Approximate values: calculated results with some random noise added.

This section concerns PtTeSe on WS2 (remark: this method failed a lab check: barrier for holes), whose ΔEv (WS2 relative to PtTeSe) in approximate r²SCAN+rVV10 with HSE06 band edges is about -0.03 eV.
Result for S on O's site next to interstitial Li in alpha-quartz SiO2 (P3221) (remark: the host may rearrange around S_O–Li_i(0)), approximate DFT-HSE06 level, binding energy Eb (neutral pair from neutral constituents, positive = bound): 0.20 eV.
Method: approximate DFT-HSE06; property: transition level ε(0/−) measured down from the CBM; structure: H_i–v_Ge in alpha-quartz GeO2 (P3_121, no. 152) (remark: v_Ge–H_i can rearrange into a lower defect); value: about 3.0 eV.
For reference, the approximate DFT-HSE06 transition level ε(2−/3−) measured from the VBM for Ga on Zr's site next to a vacancy of O in monoclinic ZrO2 (P21/c) is about 5.47 eV.
In the case of a substitutional Cd impurity (Al or Ga site) at the Al0.25Ga0.75As/GaAs(001) interface (1.56×10¹⁴/cm²), the energy to transfer the dopant from the GaAs interior to the interface from approximate DFT-HSE06 is 0.02 eV.
With exchange and correlation described by approximate DFT-HSE06, the binding energy Eb (Fermi level at the conduction band minimum, positive = bound) for H_i–Ga_Cd in cubic CdTe is about 1.1 eV.
The approximate r²SCAN (VASP, relaxed, force limit: 0.01) segregation energy relative to the bulk for S for Si in the film (site 15, with 6 Ti and 2 Si as neighbours) at a contact of amorphous Ti0.50Si0.50 on Si, wide sample 8 is about -2.05 eV.
Approximate r²SCAN+rVV10 with HSE06 band edges ΔEc (LaOBr relative to In2Se3-oct) for LaOBr on In2Se3-oct: about 2.7 eV.
For P_C–O_C in cubic diamond (C), approximate DFT-HSE06 gives the binding energy Eb (neutral pair from neutral constituents, positive = bound) as 3.96 eV.
When the Si0.5Ge0.5/Si(110) heterostructure with an interfacial Ge or Si atom replaced by Tl (1.19×10¹⁴/cm²) (remark: the alloy is an ordered stand-in) is treated with approximate DFT-HSE06, the partition energy in Si0.5Ge0.5 relative to Si is about -0.3 eV.
